Task: estimate the ML-r²SCAN result for Fe3Zn in contact with a-SiO2 (remark: a learned potential made the glass; this method failed a lab check).
Answer: effective workfunction Φ_eff 4.0 eV

Q: What does ML-r²SCAN give for Mo3Sr in contact with a-HfO2 (remark: a learned potential made the glass; this method failed a lab check)?
A: The effective workfunction Φ_eff is 3.3 eV.

Q: What does ML-r²SCAN give for ScZr in contact with a-HfO2 (remark: a learned potential made the glass; this method failed a lab check)?
A: The effective workfunction Φ_eff is 3.4 eV.

Task: estimate the ML-r²SCAN result for crystalline WTlN2 on amorphous Al2O3 with 7 O/nm² between them (remark: a learned potential made the glass; this method failed a lab check).
Answer: effective workfunction Φ_eff 5.3 eV

Task: estimate the ML-r²SCAN result for Ti3In on amorphous ZrO2 (remark: a learned potential made the glass; this method failed a lab check).
Answer: effective workfunction Φ_eff 3.8 eV

Task: estimate the ML-r²SCAN result for Zr3Ba in contact with a-SiO2 (remark: a learned potential made the glass; this method failed a lab check).
Answer: effective workfunction Φ_eff 2.8 eV

Task: estimate the ML-r²SCAN result for Ir3Al in contact with a-HfO2, with 7 O/nm² at the interface (remark: a learned potential made the glass; this method failed a lab check).
Answer: effective workfunction Φ_eff 5.1 eV

Task: estimate the ML-r²SCAN result for Ir3Ni in contact with a-Al2O3, with 7 O/nm² at the interface (remark: a learned potential made the glass; this method failed a lab check).
Answer: effective workfunction Φ_eff 6.2 eV

Task: estimate the ML-r²SCAN result for CrSb on amorphous ZrO2 (remark: a learned potential made the glass; this method failed a lab check).
Answer: effective workfunction Φ_eff 4.4 eV

Task: estimate the ML-r²SCAN result for largely disordered W3Hf on amorphous HfO2 (remark: a learned potential made the glass; this method failed a lab check).
Answer: effective workfunction Φ_eff 3.7 eV

Task: estimate the ML-r²SCAN result for largely disordered Ir3Y on amorphous SiO2 (remark: a learned potential made the glass; this method failed a lab check).
Answer: effective workfunction Φ_eff 3.9 eV

Task: estimate the ML-r²SCAN result for Hf3Sn in contact with a-ZrO2, with 7 O/nm² at the interface (remark: a learned potential made the glass; this method failed a lab check).
Answer: effective workfunction Φ_eff 3.6 eV

Q: What does ML-r²SCAN give for Cu3Ta in contact with a-Al2O3, with 7 O/nm² at the interface (remark: a learned potential made the glass; this method failed a lab check)?
A: The effective workfunction Φ_eff is 5.1 eV.

Task: estimate the ML-r²SCAN result for crystalline Mo3ScN4 in contact with a-HfSiO4 (remark: a learned potential made the glass; this method failed a lab check).
Answer: effective workfunction Φ_eff 4.0 eV

Task: estimate the ML-r²SCAN result for AlMg in contact with a-ZrO2 (remark: a learned potential made the glass; this method failed a lab check).
Answer: effective workfunction Φ_eff 3.5 eV

Q: What does ML-r²SCAN give for TiY in contact with a-Al2O3 (remark: a learned potential made the glass; this method failed a lab check)?
A: The effective workfunction Φ_eff is 3.4 eV.

Task: estimate the ML-r²SCAN result for NiSb on amorphous Al2O3 (remark: a learned potential made the glass; this method failed a lab check).
Answer: effective workfunction Φ_eff 4.8 eV

Q: What does ML-r²SCAN give for largely disordered Mo3Co in contact with a-Al2O3 (remark: a learned potential made the glass; this method failed a lab check)?
A: The effective workfunction Φ_eff is 4.2 eV.

Task: estimate the ML-r²SCAN result for crystalline Mo3HfN4 in contact with a-Al2O3, with 2 O/nm² at the interface (remark: a learned potential made the glass; this method failed a lab check).
Answer: effective workfunction Φ_eff 4.3 eV

Q: What does ML-r²SCAN give for largely disordered Ni3Ta in contact with a-HfSiO4, with 7 O/nm² at the interface (remark: a learned potential made the glass; this method failed a lab check)?
A: The effective workfunction Φ_eff is 5.0 eV.

Task: estimate the ML-r²SCAN result for Os3Ca in contact with a-Al2O3 (remark: a learned potential made the glass; this method failed a lab check).
Answer: effective workfunction Φ_eff 3.4 eV

Task: estimate the ML-r²SCAN result for Pd3In in contact with a-ZrO2 (remark: a learned potential made the glass; this method failed a lab check).
Answer: effective workfunction Φ_eff 4.5 eV

Q: What does ML-r²SCAN give for La3Mo in contact with a-ZrO2 (remark: a learned potential made the glass; this method failed a lab check)?
A: The effective workfunction Φ_eff is 3.6 eV.

Task: estimate the ML-r²SCAN result for Nb3Tl on amorphous ZrO2 with 2 O/nm² between them (remark: a learned potential made the glass; this method failed a lab check).
Answer: effective workfunction Φ_eff 4.0 eV